Output of a DFT surrogate (not simulated directly)

crystal; space group; method; estimated rate of change of the minimum vertical gap with the natural logarithm of volume [eV]
AlInIrO6; P-31c; ML-r2SCAN+U; 0.78
Mg2MnV3Sn6F20; C2/c; ML-r2SCAN+U; 0.88
ZrRuF4; I41md; ML-r2SCAN+U; -0.37
KAuF4; Immm; ML-r2SCAN meta-GGA; 0.66
C6H4ZnN5; P-1; ML-r2SCAN+rVV10; 0.59
LiFe(O2)2; P42/n; ML-r2SCAN+rVV10; 0.83
Fr6Cu2PtF22; P-3m1; ML-r2SCAN meta-GGA; 0.26
Si7GeAu2Se13S4; C2; ML-r2SCAN meta-GGA; 1.55
Cs4FeRuO6; P2/c; ML-r2SCAN+U; 0.05
C3H5AgOW2; P21/c; ML-r2SCAN+rVV10; 0.63
Ni2Sc3Cr(PO4)6; P-1; ML-r2SCAN+U; -2.36
BiSb3Se4S2; Pmn21; ML-r2SCAN+rVV10; 2.07
CaSnO3; P21/c; ML-r2SCAN meta-GGA; -7.17
C12H8Br2CoN4Se2; P-1; ML-r2SCAN+rVV10; 0.36
PdP2; Pa-3; ML-r2SCAN meta-GGA; -3.62